Output of a DFT surrogate for materials that may not exist.

ML-r²SCAN+rVV10 run on Gd2Bi3Sb9Te21(312) surface (P-1) finished: surface energy = 0.34 J/m2